formula & method & valence-band edge of the film above that of the substrate [eV] \\
\hline
NaCl-type LiI(110) on a cubic GaAs(110) substrate & ML-r2SCAN+rVV10 with HSE06 band edges & -1.7 \\
orthorhombic Si$_2$CN$_4$(100) on a zinc-blende AgI(100) substrate & ML-r2SCAN+rVV10 with HSE06 band edges & -1.4 \\
ferroelectric orthorhombic HfO$_2$(210) on an α-CaF$_2$(111) substrate & ML-r2SCAN+rVV10 with HSE06 band edges & 2.6 \\
orthorhombic Ba$_2$ZnAs$_2$(010) on a cubic Rb$_2$O(110) substrate & ML-r2SCAN+rVV10 with HSE06 band edges & 1.5 \\